Compound, Space group, Case, Theory, Electron effective mass m* [mₑ]
CoGdO6Te, "P-31c, #163", -, ML-r2SCAN+U, 5.7
GaKO6Sn2, "I4/mmm, #139", -, ML-DFT-r2SCAN, 0.32
C13H16N4O4S, P-1, -, ML-DFT-r2SCAN, 9.1
SeSr2Te, "R-3m, #166", -, ML-r2SCAN+rVV10, 0.38
BeCdO8Pb6, "Cm, #8", -, "ML-HSE06 with spin-orbit coupling where it matters, over all directions", 0.55
Ba10Mo5Nb3O30Ta2, "Pmmn, #59", -, ML-DFT-r2SCAN, 1.18
K3O7Rb3W2, "P321, #150", carriers: electrons, "ML-HSE06 with spin-orbit coupling where it matters, over all directions", 1.24
GaS2, Ima2, -, ML-r2SCAN+rVV10, 0.48